Estimated by a model fitted to DFT

compound  case  functional  binding energy of the complex (Fermi energy at mid-gap, energy released on pairing) [eV]
diamond cubic silicon  interstitial Na neighboring interstitial Cr  ML-HSE06  -0.18